Surrogate-model predictions

RbCaF3(100)/SrAgP(0001) was studied in surrogate r2SCAN+rVV10, where its interfacial work of separation equals 0.99 J/m^2.
ScPO4(110)/ZrSiO4(110) was studied in surrogate r2SCAN+rVV10, where its interfacial work of separation equals 1.38 J/m^2.
V2AlC(0001)/V3Si(111) was studied in surrogate r2SCAN+rVV10, where its interfacial work of separation equals 4.72 J/m^2.
Ti2InN(0001)/cubic NbN(100) was studied in surrogate r2SCAN+rVV10, where its interfacial work of separation equals 3.76 J/m^2.
Within surrogate r2SCAN+rVV10, Pt(111)/TaS2(0001) is found to have an interfacial work of separation of 1.55 J/m^2.
Bi(0001)/CdBr2(0001) [4H polytype] was studied in surrogate r2SCAN+rVV10 (remark: this method failed a lab check: work of separation), where its interfacial work of separation equals 0.23 J/m^2.
WC(11-20)/ZnGa2O4(111) was studied in surrogate r2SCAN+rVV10 (remark: this method failed a lab check: work of separation), where its interfacial work of separation equals 3.29 J/m^2.
Pd(111)/KH(100) was studied in surrogate r2SCAN+rVV10 (remark: this method failed a lab check: work of separation), where its interfacial work of separation equals 1.55 J/m^2.
MgPd(110)/Y2C(0001) was studied in surrogate r2SCAN+rVV10, where its interfacial work of separation equals 2.39 J/m^2.
Within surrogate r2SCAN+rVV10, InTe(100)/Pd3Sn(100) is found to have an interfacial work of separation of 2.17 J/m^2.
Within surrogate r2SCAN+rVV10, ZrW2(110)/AlSb(110) (remark: this method failed a lab check: work of separation) is found to have an interfacial work of separation of 2.91 J/m^2.
Within surrogate r2SCAN+rVV10, SrMg(110)/La2Hf2O7(110) (remark: this method failed a lab check: work of separation) is found to have an interfacial work of separation of 0.75 J/m^2.
P63/mcm Y5Si3(0001) on P-3m1 MgO2H2(0001) was studied in surrogate r2SCAN+rVV10 (remark: this method failed a lab check: work of separation), where its interfacial work of separation equals 1.24 J/m^2.
Within surrogate r2SCAN+rVV10, TaO2(110)/PtF4(010) (remark: this method failed a lab check: work of separation) is found to have an interfacial work of separation of 3.36 J/m^2.
Within surrogate r2SCAN+rVV10, LiRhO2(10-14)/ZnGa2O4(100) is found to have an interfacial work of separation of 1.58 J/m^2.
In4Te3(010)/BP(110) was studied in surrogate r2SCAN+rVV10, where its interfacial work of separation equals 0.73 J/m^2.